Surrogate-model predictions for known or invented materials:

| crystal | method | remark | result |
|---|---|---|---|
| a-Al<sub>2</sub>Ti<sub>2</sub>O<sub>7</sub>/AlGaAs<sub>2</sub> insulator-semiconductor interface | ML-r2SCAN with hybrid band edges | a learned potential made the glass; this method failed a lab check | CBO (Al<sub>2</sub>Ti<sub>2</sub>O<sub>7</sub> relative to AlGaAs<sub>2</sub>) 0.29 eV |
| a-Sc<sub>0.6</sub>In<sub>0.4</sub>O<sub>1.5</sub>/4H-SiC insulator-semiconductor interface | ML-r2SCAN with hybrid band edges | a learned potential made the glass; this method failed a lab check | CBO (Sc<sub>0.6</sub>In<sub>0.4</sub>O<sub>1.5</sub> relative to 4H-SiC) -0.91 eV |
| amorphous Hf0.7Nb0.3O1.31N0.56 on GaN | ML-r2SCAN with hybrid band edges | a learned potential made the glass; this method failed a lab check | CBO (Hf<sub>0.7</sub>Nb<sub>0.3</sub>O<sub>1.31</sub>N<sub>0.56</sub> relative to GaN) 0.49 eV |
| amorphous Al0.6Y0.4Te1.29N0.14 on GaN | ML-r2SCAN with hybrid band edges | a learned potential made the glass; this method failed a lab check | CBO (Al<sub>0.6</sub>Y<sub>0.4</sub>Te<sub>1.29</sub>N<sub>0.14</sub> relative to GaN) 1.21 eV |
| a-TaO<sub>1.82</sub>N<sub>0.45</sub>/MoS<sub>2</sub> monolayer insulator-semiconductor interface | ML-r2SCAN with hybrid band edges | a learned potential made the glass; this method failed a lab check | CBO (Ta<sub>1</sub>O<sub>1.82</sub>N<sub>0.45</sub> relative to MoS<sub>2</sub>) 0.82 eV |
| a-Ca<sub>2</sub>Ga<sub>2</sub>Se<sub>5</sub>/4H-SiC insulator-semiconductor interface | ML-r2SCAN with hybrid band edges | a learned potential made the glass; this method failed a lab check | CBO (Ca<sub>2</sub>Ga<sub>2</sub>Se<sub>5</sub> relative to 4H-SiC) 0.13 eV |
| amorphous Al0.6Y0.4O1.5 on GaAs | ML-r2SCAN with hybrid band edges | a learned potential made the glass; this method failed a lab check | CBO (Al<sub>0.6</sub>Y<sub>0.4</sub>O<sub>1.5</sub> relative to GaAs) 2.12 eV |
| amorphous Zr0.6Sn0.4O2 on monolayer WSe2 | ML-r2SCAN with hybrid band edges | a learned potential made the glass; this method failed a lab check | CBO (Zr<sub>0.6</sub>Sn<sub>0.4</sub>O<sub>2</sub> relative to WSe<sub>2</sub>) -0.16 eV |
| a-Ga<sub>0.7</sub>Nb<sub>0.3</sub>O<sub>1.8</sub>/Ge insulator-semiconductor interface | ML-r2SCAN with hybrid band edges | a learned potential made the glass; this method failed a lab check | CBO (Ga<sub>0.7</sub>Nb<sub>0.3</sub>O<sub>1.8</sub> relative to Ge) 1.29 eV |
| a-Ga<sub>0.7</sub>B<sub>0.3</sub>O<sub>0.6</sub>N<sub>0.6</sub>/GaN insulator-semiconductor interface | ML-r2SCAN with hybrid band edges | a learned potential made the glass; this method failed a lab check | CBO (Ga<sub>0.7</sub>B<sub>0.3</sub>O<sub>0.6</sub>N<sub>0.6</sub> relative to GaN) 1.01 eV |
| a-Y<sub>0.6</sub>B<sub>0.4</sub>O<sub>1.29</sub>N<sub>0.14</sub>/GaN insulator-semiconductor interface | ML-r2SCAN with hybrid band edges | a learned potential made the glass; this method failed a lab check | CBO (Y<sub>0.6</sub>B<sub>0.4</sub>O<sub>1.29</sub>N<sub>0.14</sub> relative to GaN) 2.23 eV |
| a-HfTiO<sub>4</sub>/MoS<sub>2</sub> monolayer insulator-semiconductor interface | ML-r2SCAN with hybrid band edges | a learned potential made the glass; this method failed a lab check | CBO (HfTiO<sub>4</sub> relative to MoS<sub>2</sub>) 1.13 eV |
| amorphous Zr0.8Si0.2O1.71N0.19 on Si | ML-r2SCAN with hybrid band edges | a learned potential made the glass; this method failed a lab check | CBO (Zr<sub>0.8</sub>Si<sub>0.2</sub>O<sub>1.71</sub>N<sub>0.19</sub> relative to Si) 1.13 eV |
| a-B<sub>2</sub>Hf<sub>2</sub>O<sub>7</sub>/WS<sub>2</sub> monolayer insulator-semiconductor interface | ML-r2SCAN with hybrid band edges | a learned potential made the glass; this method failed a lab check | CBO (B<sub>2</sub>Hf<sub>2</sub>O<sub>7</sub> relative to WS<sub>2</sub>) 2.12 eV |
| a-Mg<sub>0.6</sub>Hf<sub>0.4</sub>O<sub>1.4</sub>/GaN insulator-semiconductor interface | ML-r2SCAN with hybrid band edges | a learned potential made the glass; this method failed a lab check | CBO (Mg<sub>0.6</sub>Hf<sub>0.4</sub>O<sub>1.4</sub> relative to GaN) 1.58 eV |
| amorphous Al0.9Tm0.1O1.5 on GaAs | ML-r2SCAN with hybrid band edges | a learned potential made the glass; this method failed a lab check; 4f levels left out | CBO (Al<sub>0.9</sub>Tm<sub>0.1</sub>O<sub>1.5</sub> relative to GaAs) 2.24 eV |